crystal	functional	remark	hole barrier from the first layer into the second [eV]
AlAs1−xSbx (x = 0.5625)/GaP1−xSbx (x = 0.1875), strained to GaAs0.875P0.125 (001)	ML-HSE06 + spin-orbit coupling	this method failed a lab check	0.33
Al0.5625Ga0.4375As0.625P0.0625Sb0.3125/Hg0.125Mg0.875S0.125Se0.875, strained to Hg0.4375Cd0.5625S (110)	ML-HSE06 + spin-orbit coupling	this method failed a lab check	1.72
Si0.625Ge0.25Sn0.125/Hg0.0625Zn0.9375S0.5625Te0.4375, strained to Ge (110)	ML-HSE06 + spin-orbit coupling	this method failed a lab check	0.80
Ge/ZnSe1−xTex (x = 0.9375), strained to GaSb (110)	ML-HSE06 + spin-orbit coupling	this method failed a lab check	0.85
AlxGa1−xAs (x = 0.75)/InxGa1−xP (x = 0.5625), strained to GaAs (001)	ML-HSE06 + spin-orbit coupling	this method failed a lab check	0.04
AlxGa1−xP (x = 0.5625)/In0.3125Al0.5Ga0.1875As0.25P0.75, strained to Si0.5Ge0.5 (001)	ML-HSE06 + spin-orbit coupling	this method failed a lab check	-0.15
Zn0.375Mg0.625S/ZnSe on GaAs(110)	ML-HSE06 + spin-orbit coupling	this method failed a lab check	-1.18
GaAs0.9375P0.0625/In0.0625Al0.9375As0.5625P0.4375 on GaAs(001)	ML-HSE06 + spin-orbit coupling	this method failed a lab check	0.68
AlxGa1−xAs (x = 0.875)/GaSb, strained to GaAs (110)	ML-HSE06 + spin-orbit coupling	this method failed a lab check	-1.68
AlxGa1−xP (x = 0.875)/AlSb, strained to Zn0.375Cd0.625Te (001)	ML-HSE06 + spin-orbit coupling	this method failed a lab check	-0.39
MgSe/In0.0625Al0.9375As0.5625Sb0.4375, strained to GaSb (001)	ML-HSE06 + spin-orbit coupling	this method failed a lab check	-1.90
InxAl1−xAs (x = 0.8125)/InxAl1−xAs (x = 0.1875), strained to In0.425Ga0.575As (001)	ML-HSE06 + spin-orbit coupling	this method failed a lab check	0.39
InxAl1−xN (x = 0.25)/In0.125Al0.125Ga0.75N, strained to GaN (10−10)	ML-HSE06 + spin-orbit coupling	this method failed a lab check	-0.28
GaP0.5625Sb0.4375/Zn0.8125Cd0.1875Se on GaAs0.6875P0.3125(001)	ML-HSE06 + spin-orbit coupling	this method failed a lab check	1.19
ZnxCd1−xSe (x = 0.375)/In0.5Al0.5P0.5Sb0.5, strained to InP (001)	ML-HSE06 + spin-orbit coupling	this method failed a lab check	-1.01
ZnxCd1−xSe (x = 0.5625)/Zn0.5Mg0.5Se0.125Te0.875, strained to CdS (110)	ML-HSE06 + spin-orbit coupling	this method failed a lab check	-0.69
InAs1−xPx (x = 0.6875)/In0.125Ga0.875As0.1875Sb0.8125, strained to InAs (001)	ML-HSE06 + spin-orbit coupling	this method failed a lab check	-0.69
ZnxCd1−xTe (x = 0.3125)/Cd0.6875Mg0.3125S0.25Te0.75, strained to CdTe (110)	ML-HSE06 + spin-orbit coupling	this method failed a lab check	0.28
MgSe1−xTex (x = 0.1875)/MgS0.125Se0.625Te0.25, strained to InP (001)	ML-HSE06 + spin-orbit coupling	this method failed a lab check	-0.12
InAs0.1875P0.8125/InAs0.75P0.25 on InP0.25Sb0.75(001)	ML-HSE06 + spin-orbit coupling	this method failed a lab check	-0.10
AlAs1−xSbx (x = 0.25)/InxAl1−xAs (x = 0.3125), strained to GaAs (001)	ML-HSE06 + spin-orbit coupling	this method failed a lab check	0.19
In0.5Al0.1875Ga0.3125As/In0.4375Al0.5625As0.4375P0.5625, strained to GaAs (001)	ML-HSE06 + spin-orbit coupling	this method failed a lab check	0.56
Al0.6875Ga0.3125P0.625Sb0.375/AlxGa1−xAs (x = 0.25), strained to In0.25Al0.75As (001)	ML-HSE06 + spin-orbit coupling	this method failed a lab check	0.03
GaAs0.8125Sb0.1875/GaP0.75Sb0.25 on GaAs0.125P0.875(001)	ML-HSE06 + spin-orbit coupling	this method failed a lab check	0.26
MgxZn1−xO (x = 0.0625)/HgO, strained to ZnO (10−10)	ML-HSE06 + spin-orbit coupling	this method failed a lab check	-0.40
Si/AlAs0.5625Sb0.4375 on GaAs(110)	ML-HSE06 + spin-orbit coupling	this method failed a lab check	-0.25
HgxMg1−xTe (x = 0.625)/HgxCd1−xTe (x = 0.5625), strained to ZnTe (001)	ML-HSE06 + spin-orbit coupling	this method failed a lab check	-0.22
GaAs0.3125Sb0.6875/AlAs0.1875Sb0.8125 on GaAs(001)	ML-HSE06 + spin-orbit coupling	this method failed a lab check	0.34
In0.5625Ga0.4375As0.5P0.5/Zn0.0625Cd0.9375S0.625Se0.375, strained to GaAs (110)	ML-HSE06 + spin-orbit coupling	this method failed a lab check	0.88
In0.3125Ga0.6875As0.75Sb0.25/Al0.4375Ga0.5625As0.5Sb0.5, strained to Al0.625Ga0.375Sb (001)	ML-HSE06 + spin-orbit coupling	this method failed a lab check	0.10
In0.8125Al0.1875As0.8125Sb0.1875/In0.75Al0.1875Ga0.0625As on GaAs(001)	ML-HSE06 + spin-orbit coupling	this method failed a lab check	0.33
GaAs0.5P0.5/In0.25Al0.75As on GaAs(110)	ML-HSE06 + spin-orbit coupling	this method failed a lab check	0.11